{"formula": "NaInWF6 (100) surface", "sg": "P21/c, #14", "case": "from the bulk band edges", "xc": "ML-DFT-HSE06", "ionization energy [eV]": 5.68}